Values estimated by a neural network for real and hypothetical materials.

amorphous Ge18Sb28Se46S8 (at.%) by ML-r2SCAN+rVV10 (remark: a learned potential made the glass) -> Young's modulus (Y) 21 GPa
amorphous Ge12Si50Te38 (at.%) by ML-r2SCAN+rVV10 (remark: a learned potential made the glass) -> Young's modulus (Y) 42 GPa
amorphous Si46Al39Zr15 oxynitride with 32% N by ML-r2SCAN+rVV10 (remark: a learned potential made the glass) -> Young's modulus (Y) 146 GPa
amorphous La66Ti23Bi11 oxide by ML-r2SCAN+rVV10 (remark: a learned potential made the glass) -> Young's modulus (Y) 80 GPa
amorphous Ga2O3–SnO2–TeO2–ZnO (70.9 mol% Ga2O3, 12 mol% SnO2, 12 mol% TeO2, 5.1 mol% ZnO) by ML-r2SCAN+rVV10 (remark: a learned potential made the glass) -> Young's modulus (Y) 111 GPa
amorphous (HfO2)0.558(ZrO2)0.389(In2O3)0.053 by ML-r2SCAN+rVV10 (remark: a learned potential made the glass) -> Young's modulus (Y) 141 GPa
amorphous Sb53Au14As11Te22 by ML-r2SCAN+rVV10 (remark: a learned potential made the glass) -> Young's modulus (Y) 32 GPa
amorphous Co63Fe19Mo8O10 (at.%) by ML-r²SCAN (remark: a learned potential made the glass; the modulus is about 15% above a fully relaxed glass's) -> Young's modulus (Y) 148 GPa
amorphous Ti7As14B8Se71 (at.%) by ML-r2SCAN+rVV10 (remark: a learned potential made the glass) -> Young's modulus (Y) 16 GPa
amorphous (SiO2)0.726(Sc2O3)0.274 by ML-r2SCAN+rVV10 (remark: a learned potential made the glass) -> Young's modulus (Y) 85 GPa
amorphous Ti79La21 oxynitride with 63% N by ML-r2SCAN+rVV10 (remark: a learned potential made the glass) -> Young's modulus (Y) 136 GPa
amorphous Ni77Ta9La14 by ML-r²SCAN (remark: a learned potential made the glass; the modulus is about 15% above a fully relaxed glass's) -> Young's modulus (Y) 88 GPa
amorphous Ag24Se70S6 (at.%) by ML-r2SCAN+rVV10 (remark: a learned potential made the glass) -> Young's modulus (Y) 25 GPa
amorphous (HfO2)0.788(La2O3)0.091(Y2O3)0.079(B2O3)0.042 by ML-r2SCAN+rVV10 (remark: a learned potential made the glass) -> Young's modulus (Y) 124 GPa
amorphous Si0.84Al0.16O0.63N0.86 by ML-r2SCAN+rVV10 (remark: a learned potential made the glass) -> Young's modulus (Y) 186 GPa
amorphous (TiO2)0.571(Bi2O3)0.257(La2O3)0.171 by ML-r2SCAN+rVV10 (remark: a learned potential made the glass) -> Young's modulus (Y) 74 GPa
amorphous Nb20Si68N12 (at.%, 1.956 g/cm3) by ML-r2SCAN+rVV10 (remark: a learned potential made the glass) -> Young's modulus (Y) 105 GPa
amorphous Mg32In7Te61 (at.%) by ML-r2SCAN+rVV10 (remark: a learned potential made the glass) -> Young's modulus (Y) 30 GPa
Co74Hf7B19 glass (at.%) by ML-r²SCAN (remark: a learned potential made the glass; the modulus is about 15% above a fully relaxed glass's) -> Young's modulus (Y) 174 GPa
Ir62Ta9B29 glass (at.%) by ML-r²SCAN (remark: a learned potential made the glass; the modulus is about 15% above a fully relaxed glass's) -> Young's modulus (Y) 188 GPa
amorphous (Al2O3)0.661(La2O3)0.174(ZrO2)0.165 by ML-r2SCAN+rVV10 (remark: a learned potential made the glass) -> Young's modulus (Y) 122 GPa
Co47Fe43B10 glass (at.%) by ML-r²SCAN (remark: a learned potential made the glass; the modulus is about 15% above a fully relaxed glass's) -> Young's modulus (Y) 161 GPa
amorphous (ZnO)0.648(MgO)0.253(Ga2O3)0.055(In2O3)0.044 by ML-r2SCAN+rVV10 (remark: a learned potential made the glass) -> Young's modulus (Y) 100 GPa
amorphous Sb23Ge11Te52Se14 by ML-r2SCAN+rVV10 (remark: a learned potential made the glass) -> Young's modulus (Y) 20 GPa